Estimated by a model fitted to DFT

ML-predicted HSE06 gives a nearest-neighbor pair of an oxygen interstitial and a sulfur atom occupying an oxygen site in α-Al2O3 (remark: shallow levels aren't counted) a ε(+3/+2) above the valence band maximum of 0.94 eV.
estimated HSE06 gives the Pt_Si-Fe_i complex in silicon (remark: shallow levels aren't counted) a ε(0/-1) referenced to the valence band edge of 0.93 eV.
surrogate HSE06 predicts that the Si_Ga substitutional defect immediately neighbouring As at a site normally held by Zn in InGaZnO4 [P2/m] (an ordered alloy) (remark: shallow levels aren't counted) has a +4/+3 level, VBM-referenced of 1.41 eV.
ML-estimated HSE06 gives Ge on the Ga site next to O substituting for P in zinc-blende GaP [F-43m] a pair binding energy for a Fermi level at the valence band's top of -0.38 eV.
ML-estimated HSE06 gives Sn replacing an In atom next to interstitial In in CuAu-I ordered InGaAs2 [P-4m2] (an ordered alloy) (remark: shallow levels aren't counted) a transition level above valence band (+2/0) of 0.57 eV.
ML-predicted HSE06 predicts that the Al_Ti-Be_Ti pair in anatase TiO2 [I41/amd] has a binding energy (positive if they attract) (Fermi level at the host's own trapped hole's level) of 0.83 eV.
ML-estimated HSE06 predicts that the 1NN complex of a single Cl interstitial with an empty Si lattice site in orthorhombic Si2N2O has a defect-pair binding energy for v_Si(-2) + Cl_i(-1) → v_Si–Cl_i(-3) of 2.5 eV.
ML-HSE06 predicts that a nearest-neighbor pair of interstitial O and Fe on the Si site in α-quartz SiO2 [P3221] has a binding energy (positive if they attract) (Fe_Si(-1) + O_i(-1) → Fe_Si–O_i(-2)) of -0.28 eV.
ML-estimated HSE06 predicts that a single Na interstitial with P substituting for Ca as its nearest neighbour in CaF2 [Fm-3m] (remark: shallow levels aren't counted) has a CBM-referenced depth of ε(0/-2) of 2.16 eV.
ML-HSE06 predicts that a nitrogen atom occupying a tellurium site next to interstitial copper in sphalerite ZnTe has a binding energy (positive if they attract) (Fermi level at the valence band's top) of 0.73 eV.
ML-predicted HSE06 gives the Si-on-Al substitution paired with Mo substituting for Al at nearest-neighbour distance in wurtzite AlN an association energy for Mo_Al(-1) + Si_Al(+1) → Mo_Al–Si_Al(0) of 0.74 eV.
ML-estimated r2SCAN gives Cr on Cu moving with a neighbouring V_Cu in Cu (fcc) a migration enthalpy of 0.76 eV.